Task: estimate the ML-r2SCAN with hybrid band edges result for a-Sn0.9Nb0.1O2.05 in contact with GaN (remark: a learned potential made the glass; this method failed a lab check).
Answer: conduction-edge offset (insulator relative to the semiconductor) -0.90 eV

Task: estimate the ML-r2SCAN with hybrid band edges result for a-Zr0.8Hf0.2O1.45N0.36 in contact with GaN (remark: a learned potential made the glass; this method failed a lab check).
Answer: conduction-edge offset (insulator relative to the semiconductor) 0.87 eV

Q: What does ML-r2SCAN with hybrid band edges give for a-SrZrO3 in contact with 4H-SiC (remark: a learned potential made the glass; this method failed a lab check)?
A: The conduction-edge offset (insulator relative to the semiconductor) is 0.11 eV.

Task: estimate the ML-r2SCAN with hybrid band edges result for a-In0.7Nb0.3O1.8 in contact with monolayer WS2 (remark: a learned potential made the glass; this method failed a lab check).
Answer: conduction-edge offset (insulator relative to the semiconductor) -0.46 eV

Q: What does ML-r2SCAN with hybrid band edges give for a-Ge2Ga2O7 in contact with GaN (remark: a learned potential made the glass; this method failed a lab check)?
A: The conduction-edge offset (insulator relative to the semiconductor) is 0.75 eV.

Q: What does ML-r2SCAN with hybrid band edges give for a-Be0.8La0.2O1.1 in contact with monolayer MoS2 (remark: a learned potential made the glass; this method failed a lab check)?
A: The conduction-edge offset (insulator relative to the semiconductor) is 3.76 eV.

Task: estimate the ML-r2SCAN with hybrid band edges result for a-Si0.7Dy0.3O1.85 in contact with Si (remark: a learned potential made the glass; this method failed a lab check; 4f levels left out).
Answer: conduction-edge offset (insulator relative to the semiconductor) 2.35 eV

Q: What does ML-r2SCAN with hybrid band edges give for a-Ti0.7Si0.3S2 in contact with monolayer WS2 (remark: a learned potential made the glass; this method failed a lab check)?
A: The conduction-edge offset (insulator relative to the semiconductor) is 0.44 eV.

Task: estimate the ML-r2SCAN with hybrid band edges result for a-Pr0.7Ga0.3O1.5 in contact with GaN (remark: a learned potential made the glass; this method failed a lab check; 4f levels left out).
Answer: conduction-edge offset (insulator relative to the semiconductor) 1.37 eV

Task: estimate the ML-r2SCAN with hybrid band edges result for a-Ti0.7Y0.3O1.85 in contact with InGaAs2 (remark: a learned potential made the glass; this method failed a lab check).
Answer: conduction-edge offset (insulator relative to the semiconductor) 1.75 eV

Q: What does ML-r2SCAN with hybrid band edges give for a-Be0.8Ta0.2O1.11N0.12 in contact with 4H-SiC (remark: a learned potential made the glass; this method failed a lab check)?
A: The conduction-edge offset (insulator relative to the semiconductor) is 0.79 eV.

Q: What does ML-r2SCAN with hybrid band edges give for a-Y0.9Sc0.1O1.5 in contact with InGaSb2 (remark: a learned potential made the glass; this method failed a lab check)?
A: The conduction-edge offset (insulator relative to the semiconductor) is 2.72 eV.

Task: estimate the ML-r2SCAN with hybrid band edges result for a-Al0.5Sm0.5O1.09N0.27 in contact with GaN (remark: a learned potential made the glass; this method failed a lab check; 4f levels left out).
Answer: conduction-edge offset (insulator relative to the semiconductor) 1.53 eV

Q: What does ML-r2SCAN with hybrid band edges give for a-Hf0.7Dy0.3O1.85 in contact with 4H-SiC (remark: a learned potential made the glass; this method failed a lab check; 4f levels left out)?
A: The conduction-edge offset (insulator relative to the semiconductor) is 0.64 eV.

Q: What does ML-r2SCAN with hybrid band edges give for a-Zn0.6Dy0.4O0.87N0.22 in contact with 4H-SiC (remark: a learned potential made the glass; this method failed a lab check; 4f levels left out)?
A: The conduction-edge offset (insulator relative to the semiconductor) is -1.16 eV.

Q: What does ML-r2SCAN with hybrid band edges give for amorphous Al0.9Ti0.1O1.29Ge0.14 on GaN (remark: a learned potential made the glass; this method failed a lab check)?
A: The conduction-edge offset (insulator relative to the semiconductor) is 2.10 eV.

Q: What does ML-r2SCAN with hybrid band edges give for a-Ta0.7Hf0.3O2.35 in contact with monolayer WSe2 (remark: a learned potential made the glass; this method failed a lab check)?
A: The conduction-edge offset (insulator relative to the semiconductor) is 0.53 eV.

Task: estimate the ML-r2SCAN with hybrid band edges result for a-Ca0.9Si0.1O1.1 in contact with GaN (remark: a learned potential made the glass; this method failed a lab check).
Answer: conduction-edge offset (insulator relative to the semiconductor) 1.40 eV

Task: estimate the ML-r2SCAN with hybrid band edges result for amorphous Ho0.6Si0.4O1.7 on monolayer WS2 (remark: a learned potential made the glass; this method failed a lab check; 4f levels left out).
Answer: conduction-edge offset (insulator relative to the semiconductor) 2.69 eV

Task: estimate the ML-r2SCAN with hybrid band edges result for amorphous Ga0.6Pr0.4O0.91N0.39 on 4H-SiC (remark: a learned potential made the glass; this method failed a lab check; 4f levels left out).
Answer: conduction-edge offset (insulator relative to the semiconductor) -0.45 eV

Task: estimate the ML-r2SCAN with hybrid band edges result for a-Ca0.6Hf0.4O1.4 in contact with GaN (remark: a learned potential made the glass; this method failed a lab check).
Answer: conduction-edge offset (insulator relative to the semiconductor) 1.63 eV

Q: What does ML-r2SCAN with hybrid band edges give for a-La0.9Sr0.1O1.45 in contact with 4H-SiC (remark: a learned potential made the glass; this method failed a lab check)?
A: The conduction-edge offset (insulator relative to the semiconductor) is -0.06 eV.

Task: estimate the ML-r2SCAN with hybrid band edges result for amorphous Al0.7Ga0.3O1.09N0.27 on 4H-SiC (remark: a learned potential made the glass; this method failed a lab check).
Answer: conduction-edge offset (insulator relative to the semiconductor) -0.04 eV

Q: What does ML-r2SCAN with hybrid band edges give for amorphous Y0.6Mg0.4O1.3 on InP (remark: a learned potential made the glass; this method failed a lab check)?
A: The conduction-edge offset (insulator relative to the semiconductor) is 2.32 eV.

Q: What does ML-r2SCAN with hybrid band edges give for amorphous MgSiO3 on GaN (remark: a learned potential made the glass; this method failed a lab check)?
A: The conduction-edge offset (insulator relative to the semiconductor) is 3.03 eV.

Task: estimate the ML-r2SCAN with hybrid band edges result for a-Ga0.9Ti0.1O1.13N0.28 in contact with monolayer MoSe2 (remark: a learned potential made the glass; this method failed a lab check).
Answer: conduction-edge offset (insulator relative to the semiconductor) 0.00 eV

Q: What does ML-r2SCAN with hybrid band edges give for amorphous AlHoO3 on GaN (remark: a learned potential made the glass; this method failed a lab check; 4f levels left out)?
A: The conduction-edge offset (insulator relative to the semiconductor) is 1.91 eV.

Q: What does ML-r2SCAN with hybrid band edges give for a-TiZrO4 in contact with Si (remark: a learned potential made the glass; this method failed a lab check)?
A: The conduction-edge offset (insulator relative to the semiconductor) is 0.42 eV.

Task: estimate the ML-r2SCAN with hybrid band edges result for amorphous Al2Ti2O7 on InAs (remark: a learned potential made the glass; this method failed a lab check).
Answer: conduction-edge offset (insulator relative to the semiconductor) 2.45 eV

Q: What does ML-r2SCAN with hybrid band edges give for a-Ta0.8Nd0.2O2.3 in contact with 4H-SiC (remark: a learned potential made the glass; this method failed a lab check; 4f levels left out)?
A: The conduction-edge offset (insulator relative to the semiconductor) is 0.36 eV.

Q: What does ML-r2SCAN with hybrid band edges give for amorphous Al0.8Nb0.2O1.7 on Si (remark: a learned potential made the glass; this method failed a lab check)?
A: The conduction-edge offset (insulator relative to the semiconductor) is 0.89 eV.

Task: estimate the ML-r2SCAN with hybrid band edges result for a-Al0.9Ta0.1O1.16As0.29 in contact with monolayer WS2 (remark: a learned potential made the glass; this method failed a lab check).
Answer: conduction-edge offset (insulator relative to the semiconductor) 1.51 eV